Properties predicted by machine learning for possibly hypothetical materials (not simulated directly):

orthorhombic RhPdAuSb (Pmmm, #47) by ML-r²SCAN → Pugh's ratio B/G 5.86
rhombohedral SrZnO₂ (R3̄m, #166) by ML-r²SCAN → Pugh's ratio B/G 4.64
CoScAlO4 (P21) by ML-r²SCAN+U → Pugh's ratio B/G 2.18
Y2Hf3Mg3Ag2Ir5Au5 (P4mm) by ML-r²SCAN → Pugh's ratio B/G 2.66
tetragonal YbCr₂Si₂ (I4/mmm, #139) by ML-r²SCAN → Pugh's ratio B/G 1.43
triclinic ScCu₉Ge₂O₁₄ (P1̄, #2) by ML-r²SCAN → Pugh's ratio B/G 2.72
VSiBr5Cl2 (P-1) by ML-r²SCAN+rVV10 → Pugh's ratio B/G 1.66
triclinic K₂Zn₂(SeO₃)Cl₄ (P1, #1) by ML-r²SCAN → Pugh's ratio B/G 2.26
Sc2V12Ge2Ir9Ru4 (C2/m) by ML-r²SCAN → Pugh's ratio B/G 2.18
MnCoGa2 (R-3m) by ML-r²SCAN → Pugh's ratio B/G 2.08
Li2SiCl6 (P321) by ML-r²SCAN → Pugh's ratio B/G 1.70
cubic PuGa₂ (Fd3̄m, #227) by ML-r²SCAN → Pugh's ratio B/G 1.52
Sc5Ge3As (P63/mcm) by ML-r²SCAN → Pugh's ratio B/G 1.42
hexagonal YGa₄Pd (P6̄2m, #189) by ML-r²SCAN → Pugh's ratio B/G 2.49
monoclinic GaPd₂Te₂ (C2/m, #12) by ML-r²SCAN → Pugh's ratio B/G 3.18
monoclinic Gd₃ONSe₂ (C2/m, #12) by ML-r²SCAN → Pugh's ratio B/G 1.81